InY3N4 (indium yttrium nitride) (Cm), indium diffusion via vacancies, ion charge: 3, path: the easiest | ML-HSE06 on a learned potential's paths | migration barrier: 1.63 eV
YTh3N5 (yttrium thorium nitride) (Cmcm), interstitial yttrium (Y_i) diffusion, ion charge: 2, path: the easiest | ML-HSE06 on a learned potential's paths | migration barrier: 1.15 eV
BaZrO3 (barium zirconium oxide) (Pm-3m), oxygen diffusion via vacancies, ion charge: -2, path: the easiest | ML-r2SCAN on a learned potential's paths | migration barrier: 0.69 eV
Hf21Sn2CO48 (P-1), oxygen diffusion via vacancies, ion charge: -2, path: the easiest | ML-HSE06 on a learned potential's paths | migration barrier: 0.99 eV